Properties predicted by machine learning (not first-principles results):

Sc₀.₆Zr₀.₄O₁.₇/4H-SiC interface; ML-r2SCAN with hybrid band edges (remark: a learned potential made the glass; this method failed a lab check); CBO (insulator − the semiconductor) 0.5 eV